Estimates for ideal, clean interfaces

{"compound": "cubic BaNbO3(110) deposited on tetragonal ZnSnP2(101)", "method": "ML-predicted r2SCAN+rVV10", "remark": "this method failed a lab check: work of separation", "work of separation (WoS) [J m-2]": 1.2}
{"compound": "tetragonal Ti3Ge(101) deposited on hexagonal K3As(0001)", "method": "ML-predicted r2SCAN+rVV10", "remark": "this method failed a lab check: work of separation", "work of separation (WoS) [J m-2]": 1.3}
{"compound": "Pm-3n Mo3Si(111) on P63/mmc Ru(10-10)", "method": "ML-predicted r2SCAN+rVV10", "work of separation (WoS) [J m-2]": 5.1}
{"compound": "cubic Sc3InN(100) deposited on cubic Ta(110)", "method": "ML-predicted r2SCAN+rVV10", "work of separation (WoS) [J m-2]": 3.1}
{"compound": "cubic YPt2(110) deposited on orthorhombic MgGeN2(010)", "method": "ML-predicted r2SCAN+rVV10", "remark": "this method failed a lab check: work of separation", "work of separation (WoS) [J m-2]": 2.1}
{"compound": "cubic Th(111) deposited on cubic ScB12(100)", "method": "ML-predicted r2SCAN+rVV10", "work of separation (WoS) [J m-2]": 3.6}
{"compound": "C(0001) (graphite type) with a La(111) overlayer", "method": "ML-predicted r2SCAN+rVV10", "remark": "this method failed its lab check", "interfacial cleavage energy [J m-2]": 0.8}
{"compound": "hexagonal SrPd5(10-10) deposited on TiO2(101) [P42/mnm]", "method": "ML-predicted r2SCAN+rVV10", "remark": "this method failed a lab check: work of separation", "work of separation (WoS) [J m-2]": 1.6}
{"compound": "R-3m Pt2Te3(0001) on Fd-3m NdMg2(111)", "method": "ML-predicted r2SCAN+rVV10", "work of separation (WoS) [J m-2]": 1.7}
{"compound": "cubic ZnGa2O4(111) deposited on trigonal Ba5Nb4O15(0001)", "method": "ML-predicted r2SCAN+rVV10", "work of separation (WoS) [J m-2]": 2.2}
{"compound": "cubic KCl(100) deposited on cubic Bi12GeO20(100)", "method": "ML-predicted r2SCAN+rVV10", "work of separation (WoS) [J m-2]": 0.4}
{"compound": "orthorhombic ScSi(111) deposited on cubic Cu3Au(100)", "method": "ML-predicted r2SCAN+rVV10", "work of separation (WoS) [J m-2]": 3}
{"compound": "hexagonal Na3As(0001) deposited on trigonal MgAl2C2(0001)", "method": "ML-predicted r2SCAN+rVV10", "work of separation (WoS) [J m-2]": 0.6}
{"compound": "tetragonal SrGa4(112) deposited on cubic HoAs(100)", "method": "ML-predicted r2SCAN+rVV10", "work of separation (WoS) [J m-2]": 1.1}
{"compound": "hexagonal NbN(10-12) deposited on monoclinic BaBiO3(111)", "method": "ML-predicted r2SCAN+rVV10", "remark": "this method failed a lab check: work of separation", "work of separation (WoS) [J m-2]": 4.2}
{"compound": "orthorhombic ScSi(010) deposited on monoclinic Sc2Si2O7(110)", "method": "ML-predicted r2SCAN+rVV10", "remark": "this method failed a lab check: work of separation", "work of separation (WoS) [J m-2]": 1.2}
{"compound": "cubic CoAl(110) deposited on tetragonal YB4(100)", "method": "ML-predicted r2SCAN+rVV10", "work of separation (WoS) [J m-2]": 2.6}
{"compound": "Pm-3m K3OI(100) on Fd-3m Si(100)", "method": "ML-predicted r2SCAN+rVV10", "work of separation (WoS) [J m-2]": 2.5}
{"compound": "Cmcm LaRh(010) on P63/mmc MoTe2(0001)", "method": "ML-predicted r2SCAN+rVV10", "remark": "this method failed a lab check: work of separation", "work of separation (WoS) [J m-2]": 0.8}
{"compound": "tetragonal Ni3P(100) deposited on orthorhombic BaZnF4(010)", "method": "ML-predicted r2SCAN+rVV10", "remark": "this method failed a lab check: work of separation", "work of separation (WoS) [J m-2]": 0.6}
{"compound": "rhombohedral BaTiO3(11-20) deposited on tetragonal Bi2OS2(001)", "method": "ML-predicted r2SCAN+rVV10", "work of separation (WoS) [J m-2]": 0.5}
{"compound": "cubic Ag(111) deposited on trigonal PtSe2(0001)", "method": "ML-predicted r2SCAN+rVV10", "work of separation (WoS) [J m-2]": 0.9}
{"compound": "I41/amd Sn(100) on Pn-3m Ag2O(110)", "method": "ML-predicted r2SCAN+rVV10", "remark": "this method failed a lab check: work of separation", "work of separation (WoS) [J m-2]": 1.8}
{"compound": "cubic HoTe(100) deposited on TaN(10-10) [P-6m2]", "method": "ML-predicted r2SCAN+rVV10", "work of separation (WoS) [J m-2]": 1.5}
{"compound": "I4/mcm Ni2B(211) on P63/mmc NiSb(10-10)", "method": "ML-predicted r2SCAN+rVV10", "work of separation (WoS) [J m-2]": 2}
{"compound": "cubic MgCu2(100) deposited on cubic Ge(111)", "method": "ML-predicted r2SCAN+rVV10", "remark": "this method failed a lab check: work of separation", "work of separation (WoS) [J m-2]": 2.1}
{"compound": "cubic CoSi2(111) deposited on hexagonal MoP(0001)", "method": "ML-predicted r2SCAN+rVV10", "work of separation (WoS) [J m-2]": 4.7}
{"compound": "CuAl2-type Mo2B(101) with a Cu3Au(111) overlayer", "method": "ML-predicted r2SCAN+rVV10", "remark": "this method has passed no lab check, and failed one on pairs that react", "interfacial cleavage energy [J m-2]": 3.5}
{"compound": "P21/c Pd7Se2(001) on P63/mmc Ti2GaN(0001)", "method": "ML-predicted r2SCAN+rVV10", "work of separation (WoS) [J m-2]": 4.3}
{"compound": "N-terminated TaN(0001) (tungsten carbide type) with an Al(001) overlayer", "method": "ML-predicted r2SCAN+rVV10", "remark": "this method has passed no lab check, and failed one on pairs that react", "interfacial cleavage energy [J m-2]": 4.8}
{"compound": "hexagonal YSi2(10-10) deposited on cubic Rb3AuO(110)", "method": "ML-predicted r2SCAN+rVV10", "remark": "this method failed a lab check: work of separation", "work of separation (WoS) [J m-2]": 0.4}
{"compound": "hexagonal ZrTe(10-11) deposited on trigonal CaSb2O6(10-11)", "method": "ML-predicted r2SCAN+rVV10", "remark": "this method failed a lab check: work of separation", "work of separation (WoS) [J m-2]": 3.3}